Compound; Symmetry; Case; Theory; Remark; Result
La2NbGaC2; No. 194; -; ML-r2SCAN meta-GGA; -; G-modulus 43.9 GPa
SrY2S4; No. 119; -; ML-r2SCAN+rVV10; -; bulk modulus 71 GPa
MoFe3Rh6Si2; No. 166; -; ML-r2SCAN meta-GGA; -; G-modulus 100 GPa
NaMgH3; P-1; -; ML-r2SCAN+rVV10; -; electron effective mass 0.51 m_0
HfWC2; No. 194; -; ML-r2SCAN meta-GGA; -; G-modulus 224 GPa
K2HfReO6; No. 225; -; ML-r2SCAN+rVV10; -; G-modulus 117 GPa
a-SiO2/(Ga,Sc)O_x/a-HfO2 (interlayer with Ga:Sc = 50:50 and 10.9×10¹⁴ cations cm⁻²); -; -; ML-r2SCAN meta-GGA; "a learned potential made the glass; this method failed a lab check; the HfO2 is largely crystalline"; V_t shift -0.034 V
Y20Te3C3Se10S2N2; No. 6; -; ML-r2SCAN meta-GGA; -; formation energy from the elements -1.78 eV atom⁻¹
TiU3N6; No. 11; (10-1) face; ML-r2SCAN meta-GGA; -; workfunction 3.43 eV
K2RuBr6; C2/m; -; ML-HSE06 hybrid DFT; -; predicted band gap 1.51 eV
Be2Zn3SeS4; P1; -; ML-HSE06 hybrid DFT; -; predicted band gap 4.11 eV
Ni4B3 on CdS(0001); -; -; ML-r2SCAN meta-GGA; -; interface energy E_int 1.31 J m-2